Estimated by a model fitted to DFT

ML-DFT-HSE06 predicts that niobium incorporated on the aluminum sublattice next to nitrogen in an interstitial position in alpha-aluminum oxide (space group R-3c) has a binding energy (positive if they attract) (Fermi level at the valence band's top) of -1.65 eV.
estimated DFT-HSE06 predicts that Ta on Ga's site next to Zr on Ga's site in wurtzite GaN (space group P63mc) has a binding energy (positive if they attract) (Ta_Ga(+2) + Zr_Ga(+1) → Ta_Ga–Zr_Ga(+3)) of -0.78 eV.
ML-predicted DFT-HSE06 gives Be on Ga's site next to F on P's site in zinc-blende GaP (space group F-43m) a binding energy (positive if they attract) (Be_Ga(-1) + F_P(0) → Be_Ga–F_P(-1)) of 0.58 eV.
surrogate DFT-HSE06 predicts that a silicon vacancy next to hydrogen in an interstitial position in alpha-quartz silica (space group P3221) has a binding energy (positive if they attract) (Fermi level at the conduction band's bottom) of -0.06 eV.